BiTmNa2Cs4Cl12 (P-1, no. 2) / ML-r2SCAN+rVV10 / hole effective mass: 4.7 m₀
Pd4CaP2 (Cmmm, no. 65) / ML-DFT (r2SCAN) / shear modulus μ: 43.1 GPa
ZrSr2F8 (C2/m, no. 12) / ML-DFT (r2SCAN) / hole effective mass: 9.8 m₀
a-Se-Ge-Te-Sb (27 at.% Ge, 22 at.% Te and 13 at.% Sb, balance Se) / ML-r2SCAN+rVV10 (remark: a learned potential made the glass) / Young's modulus E: 20.7 GPa
boron bismuthide (BBi) (P-1, no. 2), (10-2) surface / ML-DFT (r2SCAN) / work function: 3.97 eV
Y2Te2Se (R-3m), (10-17) surface / ML-DFT (r2SCAN) / surface energy σ: 0.32 J/m²
KCrSe2O8 (P-3, no. 147), T = 300 K / ML-r2SCAN+U / isotopically pure lattice thermal conductivity: 1.60 W/(m·K)
hafnium metal (Hf) (P63/mmc, no. 194), Mg in dilute solid solution / ML-DFT (r2SCAN) / solution energy referenced to the solute's elemental chemical potential: 0.38 eV
InxGa1−xAs (x = 0.8125)/In0.25Ga0.75As0.75Sb0.25 heterostructure (substrate: InP(001)) / ML-HSE06 with spin–orbit coupling (remark: this method failed a lab check) / VBM of In0.8125Ga0.1875As relative to In0.25Ga0.75As0.75Sb0.25: -0.17 eV
crystalline W3ZrN4 gate on amorphous HfO2 / ML-DFT (r2SCAN) (remark: a learned potential made the glass; this method failed a lab check) / EWF: 4.43 eV
MgPbI4 (C2/m, no. 12) / ML-r2SCAN+U+rVV10 / estimated bandgap: 2.72 eV
ScIr2 contact on Si(001) / ML-r2SCAN with HSE06 band edges (remark: this method failed a lab check) / electron barrier height: 0.48 eV
Zn0.875Mg0.125S0.25Te0.75/In0.0625Al0.9375As0.4375Sb0.5625 heterostructure (substrate: In0.375Al0.625As(001)) / ML-HSE06 with spin–orbit coupling (remark: this method failed a lab check) / VBM of Zn0.875Mg0.125S0.25Te0.75 relative to In0.0625Al0.9375As0.4375Sb0.5625: -0.43 eV
Mg3K2Te4 (Cm, no. 8) / ML-HSE06+D3 / ε(0): 9.1
Sn5Fe2La4(31-1) surface (C2/m, no. 12) / an ML model of the study of adsorption in HSE06+D4 (starting from r2SCAN's structures) / energy of adsorption of nitrogen from D4-corrected HSE06: -1.12 eV
Fm-3m CaF2(111) on R-3 La4Ti3O12(01-12) / ML-r2SCAN+rVV10 with HSE06 band edges / VBM of CaF2 relative to La4Ti3O12: -3.14 eV
Zr5CN4 (R-3m) / ML-r2SCAN, quasi-harmonic to first order / mean linear thermal expansion coefficient at 300 K from r2SCAN: 6.8 10⁻⁶/K
1L MoS2/NbC(100) / ML-r2SCAN+rVV10 with HSE06 band edges (remark: this method failed a lab check) / electron barrier height: 0.19 eV
amorphous tellurium niobium aluminum oxide (Te0.76Nb0.22Al0.02O2.1) / ML-r2SCAN+rVV10 (remark: a learned potential made the glass) / E_form: -1.56 eV/atom
CaScHf2ON3 (P4/nmm), (001) surface / ML-DFT (r2SCAN) / surface energy σ: 0.51 J/m²
Na3LaY2Se6 (P1), (100) surface / ML-DFT (r2SCAN) / surface energy σ: 0.46 J/m²
Sr2BaTe2O9 (Fmm2, no. 42) / ML-hybrid DFT (HSE06) / estimated bandgap: 3.85 eV
MoRu gate on amorphous ZrO2 / ML-DFT (r2SCAN) (remark: a learned potential made the glass; this method failed a lab check) / EWF: 4.17 eV
Ge4Y3C9 (P-6m2) / ML-DFT (r2SCAN) / shear modulus μ: 68 GPa
AuCuSc(100) surface (I4mm, no. 107) / ML-DFT (r2SCAN) / work function: 4.00 eV
Hf14S15N4 (R-3m, no. 166) / ML-r2SCAN, from the Fermi surface / mean free-carrier plasma frequency ω_pl: 2.32 eV
a-Te-Ag (17 at.% Ag, balance Te) / ML-r2SCAN+rVV10 (remark: a learned potential made the glass) / density: 6.43 g/cm³
AlAs0.4375Sb0.5625/In0.1875Al0.8125As on InAs(001) / ML-HSE06 with spin–orbit coupling (remark: this method failed a lab check) / VBM of AlAs0.4375Sb0.5625 relative to In0.1875Al0.8125As: 0.21 eV
β-AlIn0.25Ga0.75O3/β-Al0.25In0.25Ga1.5O3 on β-AlIn0.25Ga0.75O3(010) / an ML model of a dielectric-dependent hybrid with spin–orbit coupling (remark: this method failed a lab check) / CBM of β-Al0.25In0.25Ga1.5O3 relative to β-AlIn0.25Ga0.75O3: -0.64 eV
Ca2YGa3Si3Sn2 (P-3m1, no. 164) / ML-DFT (r2SCAN) / ħω_p: 2.89 eV
CoSn2(100) [I4/mcm]/La2O3(110) [Ia-3] interface / ML-r2SCAN+rVV10 with HSE06 band edges (remark: this method failed a lab check) / electron barrier height: 1.86 eV
amorphous Si0.8Ga0.2O1.38N0.35 on monolayer WS2 / ML-r2SCAN with hybrid band edges (remark: a learned potential made the glass; this method failed a lab check) / electron barrier height: 1.73 eV